Compound  Method  Remark  Work per unit area to separate the interface without relaxation [J m⁻²]
CuTa/a-HfO₂, with 2 interfacial O atoms per nm²  ML-DFT-r2SCAN  a learned potential made the glass  2.9
Hf₃W/a-SiO₂  ML-DFT-r2SCAN  a learned potential made the glass  3.3
largely disordered PtZr/a-Al₂O₃, with 2 interfacial O atoms per nm²  ML-DFT-r2SCAN  a learned potential made the glass  3.6
Si₃Al/a-Al₂O₃  ML-DFT-r2SCAN  a learned potential made the glass  1.9